an ML model of a dielectric-dependent hybrid with spin–orbit coupling gives the PbZrₓGe₁₋ₓO₃ (x = 0.25)/CaSnO₃ interface on K₀.₅Ag₀.₅NbO₃(001) (remark: this method failed a lab check) a valence-band offset (PbZr₀.₂₅Ge₀.₇₅O₃ minus CaSnO₃) of 1.5 eV.

an ML model of a dielectric-dependent hybrid with spin–orbit coupling gives the KₓAg₁₋ₓTaO₃ (x = 0.5)/AgTaₓSb₁₋ₓO₃ (x = 0.25) interface on Ba₀.₅Ca₀.₅Zr₀.₂₅Hf₀.₇₅O₃(001) (remark: this method failed a lab check) a valence-band offset (K₀.₅Ag₀.₅TaO₃ minus AgTa₀.₂₅Sb₀.₇₅O₃) of -0.3 eV.

an ML model of a dielectric-dependent hybrid with spin–orbit coupling predicts that the β-Ga₂O₃/β-(AlₓGa₁₋ₓ)₂O₃ (x = 0.75) interface on β-Ga₂O₃(010) (remark: this method failed a lab check) has a valence-band offset (β-Ga₂O₃ minus β-Al₁.₅Ga₀.₅O₃) of 0.1 eV.

an ML model of a dielectric-dependent hybrid with spin–orbit coupling gives the YₓBi₁₋ₓScO₃ (x = 0.5)/Ca₀.₅Pb₀.₅Sn₀.₅Ti₀.₅O₃ interface on BiGa₀.₇₅In₀.₂₅O₃(001) (remark: this method failed a lab check) a valence-band offset (Y₀.₅Bi₀.₅ScO₃ minus Ca₀.₅Pb₀.₅Sn₀.₅Ti₀.₅O₃) of 0.0 eV.

an ML model of a dielectric-dependent hybrid with spin–orbit coupling gives the LaScO₃/Sr₀.₅Pb₀.₅Hf₀.₂₅Ti₀.₇₅O₃ interface on Sr₀.₅Pb₀.₅SnO₃(001) (remark: this method failed a lab check) a valence-band offset (LaScO₃ minus Sr₀.₅Pb₀.₅Hf₀.₂₅Ti₀.₇₅O₃) of -0.8 eV.

an ML model of a dielectric-dependent hybrid with spin–orbit coupling gives the β-(AlₓGa₁₋ₓ)₂O₃ (x = 0.25)/β-Al₁.₂₅In₀.₂₅Ga₀.₅O₃ interface on β-Al₀.₂₅Ga₁.₇₅O₃(001) (remark: this method failed a lab check) a valence-band offset (β-Al₀.₅Ga₁.₅O₃ minus β-Al₁.₂₅In₀.₂₅Ga₀.₅O₃) of 0.2 eV.

an ML model of a dielectric-dependent hybrid with spin–orbit coupling predicts that the KNbO₃/YScₓIn₁₋ₓO₃ (x = 0.25) interface on SrTiO₃(001) (remark: this method failed a lab check) has a valence-band offset (KNbO₃ minus YSc₀.₂₅In₀.₇₅O₃) of -0.1 eV.

an ML model of a dielectric-dependent hybrid with spin–orbit coupling predicts that AgTa0.75Nb0.25O3/LaScO3 on KNbO3(001) (remark: this method failed a lab check) has a valence-band offset (AgTa₀.₇₅Nb₀.₂₅O₃ minus LaScO₃) of 0.7 eV.

an ML model of a dielectric-dependent hybrid with spin–orbit coupling gives the Ca₀.₅Pb₀.₅Zr₀.₂₅Hf₀.₇₅O₃/PbSnₓTi₁₋ₓO₃ (x = 0.75) interface on SrTiO₃(001) (remark: this method failed a lab check) a valence-band offset (Ca₀.₅Pb₀.₅Zr₀.₂₅Hf₀.₇₅O₃ minus PbSn₀.₇₅Ti₀.₂₅O₃) of 0.5 eV.

an ML model of a dielectric-dependent hybrid with spin–orbit coupling predicts that BaZrO3/Sr0.5Pb0.5HfO3 on Ca0.5Pb0.5HfO3(001) (remark: this method failed a lab check) has a valence-band offset (BaZrO₃ minus Sr₀.₅Pb₀.₅HfO₃) of -1.2 eV.

an ML model of a dielectric-dependent hybrid with spin–orbit coupling predicts that β-Al1.5Ga0.5O3/β-Ga2O3 on β-Al0.25Ga1.75O3(001) (remark: this method failed a lab check) has a valence-band offset (β-Al₁.₅Ga₀.₅O₃ minus β-Ga₂O₃) of -0.3 eV.

an ML model of a dielectric-dependent hybrid with spin–orbit coupling gives AgTaO3/CaGeO3 on SrTiO3(001) (remark: this method failed a lab check) a valence-band offset (AgTaO₃ minus CaGeO₃) of 0.8 eV.

an ML model of a dielectric-dependent hybrid with spin–orbit coupling gives the LaInₓLu₁₋ₓO₃ (x = 0.25)/SrZrₓHf₁₋ₓO₃ (x = 0.5) interface on SrZrO₃(001) (remark: this method failed a lab check) a valence-band offset (LaIn₀.₂₅Lu₀.₇₅O₃ minus SrZr₀.₅Hf₀.₅O₃) of 0.8 eV.

an ML model of a dielectric-dependent hybrid with spin–orbit coupling gives the YScO₃/K₀.₅Na₀.₅Ta₀.₂₅Nb₀.₇₅O₃ interface on Sr₀.₅Pb₀.₅SnO₃(001) (remark: this method failed a lab check) a valence-band offset (YScO₃ minus K₀.₅Na₀.₅Ta₀.₂₅Nb₀.₇₅O₃) of -0.2 eV.

an ML model of a dielectric-dependent hybrid with spin–orbit coupling gives the β-AlInₓGa₁₋ₓO₃ (x = 0.25)/β-Ga₂O₃ interface on β-Al₀.₇₅Ga₁.₂₅O₃(2̄01) (remark: this method failed a lab check) a valence-band offset (β-AlIn₀.₂₅Ga₀.₇₅O₃ minus β-Ga₂O₃) of 0.0 eV.

an ML model of a dielectric-dependent hybrid with spin–orbit coupling gives NaSbS3/La0.5Bi0.5InO3 on SrTiO3(001) (remark: this method failed a lab check) a valence-band offset (NaSbS₃ minus La₀.₅Bi₀.₅InO₃) of -1.0 eV.

an ML model of a dielectric-dependent hybrid with spin–orbit coupling predicts that β-Al0.75In0.25GaO3/β-Al0.25In0.5Ga1.25O3 on β-Al1.25Ga0.75O3(001) (remark: this method failed a lab check) has a valence-band offset (β-Al₀.₇₅In₀.₂₅GaO₃ minus β-Al₀.₂₅In₀.₅Ga₁.₂₅O₃) of -0.3 eV.

an ML model of a dielectric-dependent hybrid with spin–orbit coupling predicts that β-Al0.75Ga1.25O3/β-Al1.25Ga0.75O3 on β-Ga2O3(−201) (remark: this method failed a lab check) has a valence-band offset (β-Al₀.₇₅Ga₁.₂₅O₃ minus β-Al₁.₂₅Ga₀.₇₅O₃) of 0.2 eV.

an ML model of a dielectric-dependent hybrid with spin–orbit coupling gives the BaₓPb₁₋ₓTiO₃ (x = 0.5)/NaSbO₃ interface on SrHfO₃(001) (remark: this method failed a lab check) a valence-band offset (Ba₀.₅Pb₀.₅TiO₃ minus NaSbO₃) of 1.2 eV.

an ML model of a dielectric-dependent hybrid with spin–orbit coupling gives β-Al0.25In0.25Ga1.5O3/β-Al1.25In0.5Ga0.25O3 on β-Al0.75In0.25GaO3(001) (remark: this method failed a lab check) a valence-band offset (β-Al₀.₂₅In₀.₂₅Ga₁.₅O₃ minus β-Al₁.₂₅In₀.₅Ga₀.₂₅O₃) of 0.1 eV.

an ML model of a dielectric-dependent hybrid with spin–orbit coupling predicts that the SrₓPb₁₋ₓTiO₃ (x = 0.5)/KTaₓNb₁₋ₓO₃ (x = 0.5) interface on NdScO₃(001) (remark: this method failed a lab check) has a valence-band offset (Sr₀.₅Pb₀.₅TiO₃ minus KTa₀.₅Nb₀.₅O₃) of 0.9 eV.

an ML model of a dielectric-dependent hybrid with spin–orbit coupling gives β-AlIn0.5Ga0.5O3/β-Al1.25In0.25Ga0.5O3 on β-AlGaO3(010) (remark: this method failed a lab check) a valence-band offset (β-AlIn₀.₅Ga₀.₅O₃ minus β-Al₁.₂₅In₀.₂₅Ga₀.₅O₃) of 0.2 eV.

an ML model of a dielectric-dependent hybrid with spin–orbit coupling gives the AgNbO₃/SrHfₓTi₁₋ₓO₃ (x = 0.5) interface on LaGaO₃(001) (remark: this method failed a lab check) a valence-band offset (AgNbO₃ minus SrHf₀.₅Ti₀.₅O₃) of 1.1 eV.

an ML model of a dielectric-dependent hybrid with spin–orbit coupling predicts that the SrₓPb₁₋ₓSnO₃ (x = 0.5)/NaₓAg₁₋ₓTaO₃ (x = 0.5) interface on KTaO₃(001) (remark: this method failed a lab check) has a valence-band offset (Sr₀.₅Pb₀.₅SnO₃ minus Na₀.₅Ag₀.₅TaO₃) of 0.2 eV.